1. Ti2GaAsTeSe [P-4m2]: ML-DFT (r2SCAN) predicted band-gap energy 0.0 eV
2. Sc3CuHf2 [P4/mmm]: ML-DFT (r2SCAN) predicted band-gap energy 0.0 eV
3. cobalt(III) phosphate (CoPO4) [Cmcm]: ML-r2SCAN+rVV10 predicted band-gap energy 0.7 eV
4. ordered Ba4Ta7W0.5Mo0.5O24 [P312]: ML-DFT (r2SCAN) predicted band-gap energy 1.0 eV
5. Al4ThCa3Sr6As2O22 [C2/c]: ML-DFT (r2SCAN) predicted band-gap energy 3.7 eV
6. Pt3Ba2 [P-3m1]: ML-DFT (r2SCAN) predicted band-gap energy 0.0 eV
7. GaNbO3 [P4mm]: ML-r2SCAN+rVV10 predicted band-gap energy 0.0 eV
8. Ca3Cu2Ga7 [R-3m]: ML-DFT (r2SCAN) predicted band-gap energy 0.0 eV